Neural-network predictions

With ML-r2SCAN meta-GGA, we obtain for scandium dihydrogen phosphate (R3c) a G-modulus of 17.1 GPa. Calculations on CsCuS$_2$Zn (Cmme) with ML-r2SCAN+rVV10 yield a hole mass of 1.17 m_e. Calculations on a-Se$_{0.86}$Sb$_{0.08}$Ga$_{0.06}$ with an ML model of a learned potential yield a ρ$_{mass}$ of 4.42 g/cc. Calculations on interstitial H in Mg2CdSe3 (Cc) with an ML model of the study of a defect (r2SCAN+rVV10, against HSE06's band edges) (remark: further charges may be stable) yield a mid-gap defect formation energy in the most favourable chemical-potential limit of 1.84 eV. Calculations on CuPu$_4$Se$_3$ (I4/mmm) with ML-r2SCAN meta-GGA yield a formation energy of -1.42 eV/atom. Calculations on a KTiMnWO8(100) slab (C2/c, no. 15) with ML-RPBE yield a DFT (RPBE) adsorption energy for N* of 2.61 eV. With ML-r2SCAN+rVV10 with HSE06 band edges, we obtain for Ba$_3$P$_2$(10-11) (P-3m1) with a NbAs(001) (I4$_1$md) overlayer (remark: this method failed a lab check) a barrier height Φ$_{Bn}$ of -0.05 eV. With ML-r2SCAN+U, we obtain for 6H-perovskite Ba$_3$CaO$_9$Sb$_2$ an estimated energy band gap of 4.13 eV. Calculations on CoTc$_3$Ti$_3$ (P-4m2) with ML-r2SCAN meta-GGA yield a plasma frequency of 4.18 eV. Calculations on Hf(0001) on Ta2O5(110) (B-type pentoxide structure) with ML-r2SCAN+rVV10 with HSE06 band edges yield a barrier height Φ$_{Bn}$ of 0.58 eV. Calculations on a-Te$_{0.52}$As$_{0.38}$Sb$_{0.05}$Se$_{0.05}$ with ML-r2SCAN+rVV10 (remark: a learned potential made the glass) yield a Young's modulus E of 19.6 GPa. With ML-r2SCAN+rVV10 with HSE06 band edges, we obtain for a Ca$_3$Ti$_2$O$_7$(100) (Cmc2$_1$)/Sr$_3$Sn$_2$O$_7$(100) (Cmcm) heterostructure a band offset VBM(Ca$_3$Ti$_2$O$_7$) − VBM(Sr$_3$Sn$_2$O$_7$) of 0.16 eV. With ML-r2SCAN+U, we obtain for FeGaInS$_4$ (Imma) a m$_e$* of 0.53 m_e. Calculations on Zr(0001) on ScPO4(100) (zircon structure) with ML-r2SCAN+rVV10 with HSE06 band edges yield a barrier height Φ$_{Bn}$ of 1.67 eV. Calculations on Ir$_2$La$_2$O$_{34}$Po$_{14}$Zn (P3m1) with ML-HSE06 hybrid DFT yield an estimated energy band gap of 1.46 eV. Calculations on Sr3Fe on amorphous ZrO2 with 7 O/nm² between them with ML-r2SCAN meta-GGA (remark: a learned potential made the glass) yield a work per unit area to separate the interface without relaxation of 3.07 J m-2.